# Properties predicted by machine learning for known or invented materials (not first-principles results)

With ML-r2SCAN+rVV10, we obtain for praseodymium stannate in Fd-3m (temperature: 300) an isotopically pure average lattice thermal conductivity at 300 K (r2SCAN, BTE) of 6.7 W/mK.
Calculations on amorphous Sb30Si4Se55S11 with ML-r2SCAN+D3 (remark: a learned potential made the glass) yield a predicted E_g excluding tail states of 1.39 eV.